Machine-learning estimates, not calculations

At the ML-predicted r²SCAN+rVV10 level, orthorhombic Cu₂GeTe₃(101) deposited on α-GaGeTe(0001) (remark: this method failed a lab check: work of separation) shows a work of separation of 0.32 J/m².

At the ML-predicted r²SCAN+rVV10 level, Fm-3m Au(111) on Pbcm TlF(100) (remark: this method failed a lab check: work of separation) shows a work of separation of 0.6 J/m².

At the ML-predicted r²SCAN+rVV10 level, Fm-3m Pd(111) on I4/mmm Rb2HgO2(001) (remark: this method failed a lab check: work of separation) shows a work of separation of 0.43 J/m².

According to ML-predicted r²SCAN+rVV10, cubic TbHg(111) deposited on cubic LaZn(100) has a work of separation of 2.22 J/m².

According to ML-predicted r²SCAN+rVV10, tetragonal ZrAl₃(001) deposited on tetragonal FePt(100) has a work of separation of 4.32 J/m².

According to ML-predicted r²SCAN+rVV10, Al(001) on Ga-ended Ti2GaC(0001) (211 MAX structure) (remark: this method has passed no lab check, and failed one on pairs that react) has a work of separation of 2.2 J/m².

According to ML-predicted r²SCAN+rVV10, cubic LaSn₃(110) deposited on cubic CdF₂(111) (remark: this method failed a lab check: work of separation) has a work of separation of 1.25 J/m².

According to ML-predicted r²SCAN+rVV10, P63/mmc NbSe2(0001) on Fm-3m PtSn2(110) has a work of separation of 0.67 J/m².

According to ML-predicted r²SCAN+rVV10, Fm-3m LaS(100) on C2/m Ga2O3(100) (remark: this method failed a lab check: work of separation) has a work of separation of 0.97 J/m².

At the ML-predicted r²SCAN+rVV10 level, tetragonal SrMoO₄(001) deposited on SiO₂(001) [P4₃2₁2] shows a work of separation of 2.08 J/m².

According to ML-predicted r²SCAN+rVV10, β-W(100) deposited on hexagonal Co(101̄1) has a work of separation of 5.03 J/m².

At the ML-predicted r²SCAN+rVV10 level, Fd-3m NdMg2(111) on I4/mcm CoSn2(110) shows a work of separation of 2.5 J/m².

At the ML-predicted r²SCAN+rVV10 level, α-V₂C(111) deposited on tetragonal TiAlN₂(001) [rock salt (100)] shows a work of separation of 4.04 J/m².

At the ML-predicted r²SCAN+rVV10 level, trigonal PtSe₂(0001) deposited on cubic PbSe(111) (remark: this method failed a lab check: work of separation) shows a work of separation of 0.29 J/m².

At the ML-predicted r²SCAN+rVV10 level, orthorhombic CaSc₂O₄(100) deposited on SiC(111)B [F4̄3m] shows a work of separation of 1.94 J/m².

According to ML-predicted r²SCAN+rVV10, tetragonal CuAl₂(101) deposited on monoclinic ZrTe₃(001) has a work of separation of 0.86 J/m².

According to ML-predicted r²SCAN+rVV10, P6/mmm ScB2(10-11) on Fd-3m ZrMo2(111) has a work of separation of 4.55 J/m².

At the ML-predicted r²SCAN+rVV10 level, hexagonal Tc(0001) deposited on cubic Ir(100) shows a work of separation of 5.87 J/m².

At the ML-predicted r²SCAN+rVV10 level, rhombohedral BiAlO₃(112̄0) deposited on monoclinic LaTaO₄(001) shows a work of separation of 1.89 J/m².

At the ML-predicted r²SCAN+rVV10 level, P63/mmc Ti(0001) on Imma BaAg2(011) shows a work of separation of 1.99 J/m².

At the ML-predicted r²SCAN+rVV10 level, tetragonal Fe₂B(101) deposited on hexagonal ZnO(101̄0) (remark: this method failed a lab check: work of separation) shows a work of separation of 1.67 J/m².

According to ML-predicted r²SCAN+rVV10, AlB2-type YbSi₂(112̄1) deposited on cubic TiIr₃(110) has a work of separation of 4.83 J/m².

At the ML-predicted r²SCAN+rVV10 level, Fm-3m Rh(110) on Fd-3m Ca2Ta2O7(110) (remark: this method failed a lab check: work of separation) shows a work of separation of 1.19 J/m².

At the ML-predicted r²SCAN+rVV10 level, fcc Pt(111) deposited on L12 NbIr₃(100) shows a work of separation of 5.67 J/m².

According to ML-predicted r²SCAN+rVV10, hexagonal Mo₂GaC(0001) deposited on tetragonal Co₂B(211) has a work of separation of 5.47 J/m².

At the ML-predicted r²SCAN+rVV10 level, Cu3Au-type PaIr₃(111) deposited on trigonal BaMg₂Bi₂(0001) (remark: this method failed a lab check: work of separation) shows a work of separation of 2.18 J/m².

At the ML-predicted r²SCAN+rVV10 level, Ta(110) in contact with TiSi₂(001) (C54 type) (remark: this method has passed no lab check, and failed one on pairs that react) shows a work of separation of 4.71 J/m².

At the ML-predicted r²SCAN+rVV10 level, Im-3m Nb(110) on Immm Sr2PdO3(101) (remark: this method failed a lab check: work of separation) shows a work of separation of 2.33 J/m².

At the ML-predicted r²SCAN+rVV10 level, hexagonal MgB₂(0001) deposited on anti-ThCr2Si2-type Gd₂BiO₂(101) shows a work of separation of 2.12 J/m².

At the ML-predicted r²SCAN+rVV10 level, rhombohedral Ni₃Se₂(011̄2) deposited on monoclinic As₂Te₃(001) (remark: this method failed a lab check: work of separation) shows a work of separation of 0.29 J/m².

At the ML-predicted r²SCAN+rVV10 level, R-3m Pt3Te4(0001) on F-43m BAs(111)A (remark: this method failed a lab check: work of separation) shows a work of separation of 0.43 J/m².

At the ML-predicted r²SCAN+rVV10 level, hexagonal Zr(101̄1) deposited on monoclinic CuAl(101̄) shows a work of separation of 3.33 J/m².